Rough figures, taken from calculations and perturbed at random

| Formula | Symmetry | Case | Theory | Remark | Result |
|---|---|---|---|---|---|
| 3C-SiC | F-43m | H at an interstitial site neighboring H at an interstitial site (H_i–H_i) | approximate HSE06 | - | pair binding energy (energy cost of separating the pair) for (H_i-H_i)^2+ from H_i^1+ + H_i^1+ -0.25 eV |
| o-HfO2 | Pca21 | Sc-for-Hf substitution neighboring a Ta-for-Hf substitution (Sc_Hf–Ta_Hf) | approximate HSE06 | some electrons of Sc_Hf–Ta_Hf(-4) may be the host's own | (2−/4−) charge transition level below the CBM 0.82 eV |
| α-Al2O3 | - | O interstitial neighboring an O interstitial (O_i–O_i) | approximate HSE06 | - | pair binding energy (energy cost of separating the pair) for neutral defects 0.29 eV |